{"formula": "Sc5AgB6S17", "sg": "P1", "xc": "ML-r2SCAN meta-GGA", "bulk modulus [GPa]": 55}
{"formula": "MnSnSe4", "sg": "C2/m", "case": "(11-1) surface", "xc": "ML-r²SCAN+rVV10", "surface energy [J/m2]": 0.31}
{"formula": "In0.6W0.23Al0.09Ga0.08O1.845 glass", "xc": "ML-r²SCAN with HSE06's shift", "remark": "a learned potential made the glass; this method failed a lab check", "estimated Tauc gap [eV]": 3.59}
{"formula": "Y–a-Al2O3 interface, with 7 interfacial O atoms per nm²", "xc": "ML-r2SCAN meta-GGA", "remark": "a learned potential made the glass", "unrelaxed work of separation [J/m²]": 3.22}